Crystal, Symmetry, Theory, Shear modulus [GPa]
orthorhombic HfMnRhZn, "Pmmm, #47", ML-DFT-r2SCAN, 61